Tl2Ac2Ti3O10 [I4/mmm, no. 139] | ML-r2SCAN+rVV10 | ΔHf (incl. SOC) -3.08 eV atom⁻¹
Rb2Ni3F8 [C2/m, no. 12] | ML-r2SCAN+U shifted to the HSE06 gap | absorption threshold for vertical transitions at α = 1 μm⁻¹ 6.54 eV
Ra4ZrAlS8 [P-1] | ML-r2SCAN | band gap Eg neglecting spin-orbit coupling (r2SCAN) 0.78 eV
BaGd2PdO5 [P4/mbm, no. 127] | ML-r2SCAN | energy spacing of the two uppermost valence bands 0.001 eV
Sr2Y6Sn5Ir2Pt3 [P1, no. 1] | ML-r2SCAN | product of resistivity and electron mean free path along the most favourable axis 23.1 ×10⁻¹⁶ Ω m²
CsSnF5 [P4/mmm] | ML-r2SCAN shifted to the HSE06 gap | long-wavelength limit of the optical refractive index n∞ 1.417
Cs5IO6 [C2/m] | ML-r2SCAN | valence-band density-of-states effective mass 12.5 m0
Cs3Cl2Br [Immm, no. 71] | ML-r2SCAN+rVV10 | energy spacing of the two uppermost valence bands 0.002 eV
Cs2Be2I5Cl5 [Pmc21] | ML-r2SCAN | P-wave velocity VP 2.28 km s⁻¹
Y6As3TeS2 [C2/m, no. 12] | ML-r2SCAN | stiffness coefficient c11 160 GPa
potassium(110) on a gallium nitride (11−20) substrate | ML-r2SCAN+rVV10 (remark: this method failed a lab check) | work of adhesion (limited to the metal's work of cohesion) 0.258 J m-2
KInSe2 [R-3m, no. 166] | ML-r2SCAN | Δn 0.433
SrGdVO4 [Cc, no. 9] | ML-r2SCAN+U shifted to the HSE06 gap | absorption threshold for vertical transitions at α = 10 μm⁻¹ 3.10 eV
Sc3Rh5 [Amm2, no. 38] | ML-r2SCAN | interband part of Im ε(ω) at a photon energy of 1 eV 46.6
Sr3Y2O6 [I4/mmm] | ML-r2SCAN | hole polaron binding energy 272 meV
Mn4Co2GeSe [P-4m2, no. 115] | ML-r2SCAN | solar absorptivity of the opaque material 48.8 %
K2NaB2Pd2F14 [C2/m, no. 12] | ML-r2SCAN | predicted minimum direct band gap 0.90 eV
Ba3NiSi2 [Pnma] | ML-r2SCAN+rVV10 | maximum local moment m_max 0.167 Bohr magnetons
CsTlSnSeS2 [C2/m] | ML-r2SCAN+rVV10 shifted to the HSE06 gap | absorption threshold for vertical transitions at α = 10 μm⁻¹ 3.16 eV
Y2MnCu [Amm2] | ML-r2SCAN | fraction of daylight transmitted by a 10-nm-thick film 34.9 %
Mn4TeAu5S12 [C2/m, no. 12] | ML-r2SCAN | reflectance at the dip 31.2 %
ZnAlCr4Se8 [F-43m, no. 216] | ML-r2SCAN | hydrostatic bulk modulus 74 GPa
ScMg2Si3 [Cmmm, no. 65] | ML-r2SCAN | reflectance at 633 nm 62.4 %
Ba4Mg12Sc4GeB3 [P6/mmm] | ML-r2SCAN | Young's modulus 54 GPa